Learned estimates of DFT results for known or invented materials

According to ML-r²SCAN, a neutral vacancy on the B sublattice (V$_{B}$) in Sc$_2$FeOB [P4/mmm] (boron chemical potential at its upper limit) has a formation energy of 0.95 eV. According to ML-r2SCAN+rVV10, a neutral Li vacancy in Li2Mg2Te3 [Cmcm] (Li-rich) has a formation energy of 2.78 eV. At the ML-r²SCAN level, a neutral vacancy on the La sublattice (V$_{La}$) in La-Rh-Pd compound La$_2$RhPd$_8$ [P4/mmm] (lanthanum chemical potential at its upper limit) shows a formation energy of 4.89 eV. At the ML-r²SCAN level, a neutral vacancy on the Zr sublattice (V$_{Zr}$) in ZrSiC$_2$ [Pna2$_1$] (zirconium chemical potential at its upper limit) shows a formation energy of 7.42 eV. At the ML-r²SCAN level, a neutral O vacancy in LiGdW2O8 [P1] (O-rich) shows a formation energy of 5.19 eV. According to ML-r²SCAN, a neutral vacancy on the Ca sublattice (V$_{Ca}$) in Li-Ca-Ni compound LiCa$_3$Ni [P2$_1$/m] (calcium chemical potential at its upper limit) has a formation energy of 1.18 eV. According to ML-r²SCAN, a neutral vacancy on the O sublattice (V$_{O}$) in KHC$_4$O$_4$Cl$_2$ [P1] (oxygen chemical potential at its upper limit) has a formation energy of 2.66 eV. At the ML-r²SCAN level, a neutral O vacancy in CaGaFeO4 [Fd-3m] (O-rich) shows a formation energy of 4.53 eV. At the ML-r²SCAN level, a neutral N vacancy in LaGaN [R-3m] (N-rich) shows a formation energy of 2.69 eV. According to ML-r²SCAN, a neutral vacancy on the Al sublattice (V$_{Al}$) in U-Al-Zn-Fe compound UAl$_{11}$Zn$_2$Fe$_6$ [P4$_1$2$_1$2] (aluminum chemical potential at its upper limit) has a formation energy of 1.65 eV. According to ML-r2SCAN+rVV10, a neutral vacancy on the Zn sublattice (V$_{Zn}$) in Al-Zn-Ga compound Al$_2$Zn$_3$Ga$_4$ [Pmm2] (zinc chemical potential at its upper limit) has a formation energy of 0.04 eV. According to ML-r²SCAN, a neutral vacancy on the Si sublattice (V$_{Si}$) in WGa$_{15}$Si$_8$Te$_8$ [C2] (silicon chemical potential at its upper limit) has a formation energy of 1.47 eV. At the ML-r2SCAN+U level, a neutral vacancy on the O sublattice (V$_{O}$) in MgMn$_4$Si$_5$O$_{15}$ [P$\bar{1}$] (oxygen chemical potential at its upper limit) shows a formation energy of 5.60 eV. At the ML-r²SCAN level, a neutral vacancy on the S sublattice (V$_{S}$) in NiAu$_4$S$_3$ (nickel gold sulfide) [C2/c] (sulfur chemical potential at its upper limit) shows a formation energy of 1.75 eV. At the ML-r²SCAN level, a neutral vacancy on the S sublattice (V$_{S}$) in Na$_3$Sc$_3$ZrS$_8$ (sodium scandium zirconium sulfide) [R$\bar{3}$m] (sulfur chemical potential at its upper limit) shows a formation energy of 4.35 eV. According to ML-r²SCAN, a neutral vacancy on the O sublattice (V$_{O}$) in Nb$_2$O$_3$I$_4$ [C2/c] (oxygen chemical potential at its upper limit) has a formation energy of 4.99 eV.